Surrogate-model predictions

ML-predicted HSE06 hybrid DFT predicts that Mo on Hf's site next to S on O's site in monoclinic HfO2 [P21/c] has a pair binding energy (positive if bound) for Fermi level at the conduction band minimum of 1.21 eV. surrogate r2SCAN meta-GGA predicts that Al migration by the vacancy mechanism in Nb [Im-3m] (bcc, on Nb's site, paired with a vacancy of Nb) has a migration barrier of 0.98 eV. ML-estimated r2SCAN meta-GGA predicts that interstitial carbon (Cᵢ) diffusion in trigonal GeO₂ [No. 152] (α-quartz, net charge +4) has a migration barrier of 1.38 eV. ML-HSE06 hybrid DFT predicts that a complex of substitutional boron on the zirconium site and substitutional carbon on the oxygen site in monoclinic ordered Hf₀.₅Zr₀.₅O₂ [No. 7] (long-range-ordered alloy) has a pair binding energy (positive if bound) for Fermi level at the host's own trapped hole's level of 2.78 eV.